Estimated by a model fitted to DFT

4H-carborundum [P6₃mc], Sb_C–Sc_Si pair / surrogate HSE06 hybrid DFT (remark: shallow levels aren't counted) / E(+/2+) - E_VBM: 0.3 eV
α-gallium mononitride, F_N–Re_Ga pair / ML-predicted HSE06 hybrid DFT (remark: shallow levels aren't counted) / E(−/0) - E_VBM: 3.08 eV